# Estimates from a network trained on simulations

## amorphous Si65As30Hf5 oxide
ML-r2SCAN with HSE06's shift results
remark: a learned potential made the glass; this method failed a lab check
predicted optical band gap E$_g$ from the Tauc plot: 5.75 eV